Task: estimate the ML-r2SCAN result for Au₁₅Ga₆V₄Mn₉ (C2/m).
Answer: elastic stiffness constant C12 104 GPa

Task: estimate the ML-r2SCAN result for Cu₃SrO₆ (Immm).
Answer: elastic stiffness constant C12 70 GPa

Q: What does ML-r2SCAN+rVV10 give for CsRb2Te2 (Cmcm)?
A: The elastic stiffness constant C12 is 9 GPa.

Q: What does ML-r2SCAN give for Ba3MgPd2 (P4/mmm)?
A: The elastic stiffness constant C12 is 18 GPa.